# Machine-learning estimates for possibly hypothetical materials (not calculations)

## Co2N (P4_2/mnm, tetragonal), V_N^0 center, N-rich conditions
ML-r²SCAN results
ΔE_f: 0.38 eV